Values estimated by a neural network for real and hypothetical materials (not first-principles results).

GaAlON glass (30.2 at.% Ga, 14.9 at.% Al, 29.7 at.% O and 25.3 at.% N) by ML-r2SCAN with HSE06's shift (remark: a learned potential made the glass; this method failed a lab check) → predicted optical band gap (Tauc) 3.1 eV
titanium niobium silicon oxide glass (Ti₀.₅₉Nb₀.₃₅Si₀.₀₆O₂.₁₇₅) by ML-r2SCAN with HSE06's shift (remark: a learned potential made the glass; this method failed a lab check) → predicted optical band gap (Tauc) 4.1 eV